Estimates, from a fitted model

# ML-estimated high-frequency dielectric constant; ML-estimated mean atomic volume [Å³]; ML-estimated Debye temperature [K]
Rb2BaI4 3.12, 47.5, 111
GaYBaO$_4$ 3.69, 14.95, 411
Y3PdI3O5 5.1, 20.4, 228
Mg$_2$N$_3$ 4.48, 11.42, 615
BaSr2WN4 5.2, 18.61, 289
CdErRbSe$_3$ 5.3, 29.3, 175
Cr$_3$Cs$_2$TeO$_{12}$ 3.49, 18.04, 221
PdO$_{0.6}$S$_{0.4}$ 12.3, 14.23, 283
Tl2Cu3Te6S18 8.4, 24.8, 196
SbF$_5$ 2.03, 15.06, 234
Fe$_{12}$Cu$_2$Ca$_2$O$_{22}$ 6.0, 10.51, 542
BaSrSnSe4 5.4, 31.6, 182
Mg2GaAgO4 3.60, 11.88, 450
rhombohedral Ge$_2$Bi$_2$Te$_4$Se [R$\bar{3}$m, #166] 34.2, 29.2, 173
Ga$_2$Zn$_3$NiAg$_2$O$_8$ 4.13, 12.14, 356
AgScSe$_2$ 8.9, 22.1, 216
Al$_{0.64}$In$_{0.13}$Ga$_{0.092}$As$_{0.138}$N 4.55, 11.55, 672
La$_4$N$_2$Se$_2$S 6.4, 24.4, 242
Bi$_6$SeO$_{12}$ 5.2, 15.66, 216
CdLi$_4$P$_2$ 6.8, 17.49, 403
Ge8Sb6Te14S3 36.5, 27.9, 194
AgCrC3.8O0.2N4 3.08, 18.33, 202
BaCsF$_3$ 2.14, 23.5, 220
SnCl$_4$ 2.90, 31.7, 135
Ba1.01Ag0.4Li0.6Sb 10.0, 31.3, 214
Al$_{0.1}$Ga$_{0.9}$N 4.97, 11.42, 638
Nd2Ti3Cr2O12 5.1, 11.29, 566
monoclinic P$_2$S$_3$ [P2$_1$/c, #14] 5.7, 23.0, 229
IrNCl 8.1, 16.08, 253
Ba$_2$H$_3$Cl 3.86, 20.8, 244
SrSiP$_2$ 8.1, 22.7, 330
Ir$_{0.603}$Bi$_{0.067}$Se$_2$ 14.3, 20.9, 234